Surrogate-model predictions

At the estimated r2SCAN+rVV10 level, orthorhombic IrGe(011)/hexagonal BaNiO3(10-10) (remark: this method failed a lab check: work of separation) shows a work of separation of 1.3 J m⁻².
At the estimated r2SCAN+rVV10 level, Ag (110) with a CuAu$_{3}$ (111) overlayer shows a work of separation of 2.2 J m⁻².
At the estimated r2SCAN+rVV10 level, Fm-3m K2SnCl6(100) on P63/mmc LiO(10-12) shows a work of separation of 0.8 J m⁻².
According to estimated r2SCAN+rVV10, B-terminated AlB$_{2}$ (0001) covered by Sc (0001) (remark: this method has passed no lab check, and failed one on pairs that react) has a work of separation of 5 J m⁻².
At the estimated r2SCAN+rVV10 level, AuSn$_{4}$ (001) with a PrB$_{6}$ (111) overlayer shows a work of separation of 1 J m⁻².
According to estimated r2SCAN+rVV10, B$_{6}$P (10$\bar{1}$1) with a Cs (110) overlayer (remark: this method failed a lab check: work of separation) has a work of separation of 1.1 J m⁻².
According to estimated r2SCAN+rVV10, Ag$_{3}$AsS$_{4}$ (010) with a TaP (103) overlayer (remark: this method failed a lab check: work of separation) has a work of separation of 1.1 J m⁻².
According to estimated r2SCAN+rVV10, F-43m SiC(110) on R-3m Ca2AsI(0001) has a work of separation of 0.4 J m⁻².
According to estimated r2SCAN+rVV10, TiAl (001) with a Ta$_{3}$B$_{2}$ (100) overlayer has a work of separation of 5 J m⁻².
At the estimated r2SCAN+rVV10 level, LiB$_{3}$O$_{5}$ (100) with a TmTl (110) overlayer (remark: this method failed a lab check: work of separation) shows a work of separation of 1.2 J m⁻².
According to estimated r2SCAN+rVV10, FePt (100) with a Zr$_{5}$Al$_{3}$C (0001) overlayer has a work of separation of 4.1 J m⁻².
At the estimated r2SCAN+rVV10 level, TaNi$_{3}$ (010) with a Nb (111) overlayer shows a work of separation of 5 J m⁻².
According to estimated r2SCAN+rVV10, NbSb$_{2}$ (20$\bar{1}$) with a Ti$_{5}$Te$_{4}$ (110) overlayer has a work of separation of 1 J m⁻².
At the estimated r2SCAN+rVV10 level, ScGe (111) with an ErMg (111) overlayer shows a work of separation of 2.1 J m⁻².
According to estimated r2SCAN+rVV10, Ca(001) on C(001) (diamond structure) (remark: this method failed its lab check) has a work of separation of 2.5 J m⁻².
At the estimated r2SCAN+rVV10 level, Pnma SrY2O4(100) on P63/mmc InGaO3(0001) shows a work of separation of 2.2 J m⁻².